Estimates, from a fitted model

Columns: ML-estimated Debye temperature [kelvin]; ML-estimated bulk modulus [GPa]; ML-estimated thermal conductivity κ [W/mK]; ML-estimated average atomic volume [Å³]
La2Li17 256 15 25.2 23.9
Li0.88Ta3O0.4N3.6 (P63/mcm) 386 270 13.1 10.53
BaPt2P2 249 90 13.6 20.2
Os0.85Pt0.15 429 380 61 14.14
Na4Ba3Sb4 201 28 1.33 33.7
KEuBi 149 22 1.43 39.1
K2Ga2Pd 195 25 14.5 28.0
Ba2KCd3O6 304 90 1.88 16.42